Machine-learning estimates for possibly hypothetical materials (not simulated directly)

| Formula | Space group | Theory | Remark | Predicted bandgap energy [eV] |
|---|---|---|---|---|
| CdRb6Cl8 | P4_2/m, #84 | ML-HSE | - | 5.35 |
| Ga21SrKSi2As22 | P-1, #2 | ML-DD-RSH-CAM with spin-orbit coupling | - | 0.94 |
| YSi6Bi10S15 | P2_1, #4 | ML-HSE | - | 0.07 |
| Nd2PbS5 | C2/c, #15 | ML-HSE | 4f levels left out | 1.30 |
| Co3Cs9I5Cl10 | P4_2/n, #86 | ML-HSE | - | 3.79 |
| Y7LaSb8Te21S3 | P-1, #2 | ML-HSE | - | 1.15 |
| NiTeO3 | R-3 | ML-HSE | - | 3.94 |
| PdPr2O4 | Cmce, #64 | ML-HSE | 4f levels left out | 1.49 |
| Sc4ZrN2 | P21/m | ML-HSE | - | 0.00 |
| TiNp3K3S8 | R-3m, #166 | ML-HSE | - | 0.56 |
| wurtz-stannite HgCu2SiS4 | - | ML-GW (G₀W₀@r²SCAN) | - | 1.13 |
| Se2NiAgP2 | P-6m2 | ML-HSE | - | 0.00 |
| EuBaF4 | I4_1/amd, #141 | ML-HSE | - | 2.54 |
| CoTiP2O8 | P1, #1 | ML-HSE | - | 2.78 |
| Zn3Hf2O7 | Cmc21 | ML-HSE | - | 4.70 |
| Bi3SbSe3 | P2_1/m, #11 | ML-G0W0 with spin-orbit coupling | - | 0.30 |